Surrogate-model predictions for real and hypothetical materials (not simulated directly):

With ML-hybrid DFT (HSE06), we obtain for SiAs4S4 (space group I-4) a predicted energy band gap of 2.11 eV.

With ML-DFT (r2SCAN), we obtain for Ba2Li4HfSb2Te9 (space group P-3) a static dielectric constant of 33.6.

With ML-DFT (r2SCAN), we obtain for amorphous Mo41Pb35La24 oxide (remark: a learned potential made the glass) a zero-frequency dielectric constant of 18.5.

Calculations on MnCrFe2Ag2F12 (space group P1) with ML-r²SCAN+U yield an effective mass of holes of 19.2 mₑ.

Calculations on a CrTiAl2O8(110) slab (space group P2) with ML-BEEF-vdW, on RPBE's structures yield a ΔE_ads of S* (DFT, BEEF-vdW) of 0.51 eV.

With ML-DFT (r2SCAN), we obtain for CuCaF5 (space group C2/m) a predicted energy band gap of 1.57 eV.

With ML-r²SCAN+rVV10, we obtain for amorphous Ge15Sb47Te38 (remark: a learned potential made the glass) a Young's modulus of elasticity of 26.3 GPa.

Calculations on ScNb8Pd (space group R-3) with ML-DFT (r2SCAN) yield a Drude plasma frequency of 4.04 eV.

Calculations on NbIr3 on AlGaN2(000-1) with ML-DFT (r2SCAN) yield a γ_int of 2.17 J m⁻².

Calculations on Al migration by the interstitial mechanism in MnAl2 (space group Fm-3m) (path: the easiest) with ML-r²SCAN on a learned potential's paths yield a migration energy ΔEm of 0.66 eV.

With ML-DFT (r2SCAN), we obtain for TlYGeO4 (space group Pnma) a shear modulus of elasticity of 34.9 GPa.

With ML-r²SCAN+U, we obtain for Co and Pt on each other's sites in CoPtSnO6 (space group P42nm) (charge: 0) a formation energy of a close antisite pair of 0.23 eV.